Read every value below as a machine-learned estimate of what the stated method would give, not as a calculation or measurement. Some random noise has been added.

With exchange and correlation described by ML-predicted HSE06, the pairing energy (isolated neutral defects minus neutral pair, positive if bound) for an extra Nb atom between lattice sites and substitutional Bi on the O site in adjacent positions in the Cu2O lattice is 0.9 eV.
For a system consisting of the Ag(111)/W-ended WC(0001) (tungsten carbide structure) interface with 9.8e14 atoms/cm² of H (remark: not checked against measurements), the ML-predicted r2SCAN work of adhesion (energy per area to part the interface into relaxed surfaces, leaving the impurity where the energy is lower) is 1.6 J/m2.
Applied to the complex formed when an interstitial Ta atom joins a vacancy with one Be on neighbouring lattice sites in Si (remark: all defects neutral), ML-predicted HSE06 gives the stepwise interstitial binding energy as about 3.3 eV.
Estimated neutral-state binding energy for the 1NN complex of the Li_Si substitutional defect with the F-on-Si substitution in SiGe, ordered as zinc blende (the real alloy is random) (ML-predicted HSE06): about 1.5 eV.
For the Zr-on-Ga substitution directly beside Pt occupying one Ga site in Ga2O3 (remark: all defects neutral), the defect-defect binding energy expected from ML-predicted HSE06 is 0.10 eV.
If ML-predicted HSE06 is used for a single B atom replacing Si next to the S_Ge substitutional defect in SiGe (F-43m) (remark: all defects neutral), the resulting binding energy is 1.9 eV.
The ML-predicted HSE06 functional places the complex binding energy (sum of the two neutral formation energies minus that of the neutral pair) for the B_Ti substitutional defect directly beside the Bi_O substitutional defect in TiO2 (P42/mnm) at 3.8 eV.
In the ML-predicted r2SCAN description of ErSb (rock salt) on Si(110) with the As-on-Si substitution at the interface (remark: an idealized interface), the interfacial dopant segregation energy is about -1.7 eV.
With ML-predicted r2SCAN, the segregation energy per atom (most stable interface position minus a position inside the semiconductor) for a single Co interstitial at the Si(110) face beneath a layer of HfGe2 (C49) (remark: an idealized interface) is about -2.2 eV.
Turning to a pair of adjacent defects in In2O3 (Ia-3) comprising a single Li atom replacing In and Au at a site normally held by In, the ML-predicted HSE06 complex binding energy (sum of the two neutral formation energies minus that of the neutral pair) amounts to 1.3 eV.
If you need the interstitial binding energy (relative to the existing neutral cluster and a distant neutral interstitial, positive if bound) for an interstitial Ni atom bound to a cluster of one Sn substituted next to a vacancy in Ge, ML-predicted HSE06 gives 2.4 eV.
When Si with C at an interstitial site sitting right next to the Hf-on-Si substitution is treated with ML-predicted HSE06, the neutral complex binding energy is 2.2 eV.
The pair binding energy (energy of the isolated neutral defects minus that of the neutral pair) for As substituting for O and a single S atom replacing O on neighbouring sites in GeO2 (P3121), according to ML-predicted HSE06, is 0.8 eV.
When Al(001)/molybdenum disilicide-type MoSi2(001) with P at 13.0 atoms per nm² between film and substrate (remark: this method has passed no lab check, and failed one on pairs that react) is treated with ML-predicted r2SCAN+rVV10, the relaxed separation work is about 1.7 J/m².
According to ML-predicted r2SCAN+rVV10, the relaxed work of adhesion for Mo(110) deposited over C at 6.8 atoms per nm² on NbB(111) (CrB structure) (remark: this method has passed no lab check, and failed one on pairs that react) equals 4.79 J/m².
